Machine-learning estimates, not calculations

At the surrogate r²SCAN level, Pd(i) diffusion in rutile SnO2 (charge state +3) shows a migration barrier of 0.98 eV. According to estimated r²SCAN, migration of the Se(Te)–V(Te) pair in CdTe (charge state +1) has a migration barrier of 1.5 eV.